# A fitted model's guesses for materials that may not exist

ML-r2SCAN+rVV10 run on rhombohedral BaHgO2 (space group R-3m, no. 166) finished: predicted E_gap = 2.89 eV
ML-DFT (r2SCAN) run on tetragonal neodymium oxytelluride (space group I4/mmm, no. 139) (remark: 4f levels left out) finished: predicted E_gap = 2.02 eV
ML-DFT (r2SCAN) run on monoclinic Cs6Ge9Ru2C3N12 (space group P2_1, no. 4) finished: predicted E_gap = 1.34 eV
ML-r2SCAN+rVV10 run on Sc2SnTe (space group I41/amd) finished: predicted E_gap = 0.00 eV